# Predictions of a model fitted to DFT for possibly hypothetical materials (not simulated directly)

We ran an ML model of a dielectric-dependent hybrid+SOC on an Y0.5Bi0.5LuO3/PbZr0.75Sn0.25O3 heterostructure on PbHf0.75Sn0.25O3(001) (remark: this method failed a lab check) and found that its VBM of Y0.5Bi0.5LuO3 relative to PbZr0.75Sn0.25O3 is 0.32 eV.
When Au28 Mg5 Sn3 Zn6 in R-3m is calculated with ML-r2SCAN, the formation energy is -0.23 eV per atom.
When an O_i center in Mg4 O1 P2 in I4/mmm is calculated with ML-HSE06 (remark: further charges may be stable), the (0/−1) acceptor level above the valence band is 1.49 eV.
When the (001) surface of Ir13Pt2 in P-1 is calculated with ML-r2SCAN, the electron work function is 5.46 eV.
When Al2 N6 W3 in Cm is calculated with ML-HSE06, the predicted bandgap is 1.21 eV.
We ran ML-HSE06 on Ca1 K4 P14 in R-3 and found that its predicted bandgap is 2.87 eV.
We ran ML-HSE06 on Ag2 Cd1 Se4 Si1 in I-4 and found that its predicted bandgap is 1.69 eV.
When an In0.25Al0.1875Ga0.5625As/In0.0625Ga0.9375As heterostructure on GaAs0.5625P0.4375(001) is calculated with ML-HSE06+SOC (remark: this method failed a lab check), the CBM of In0.0625Ga0.9375As relative to In0.25Al0.1875Ga0.5625As is -0.04 eV.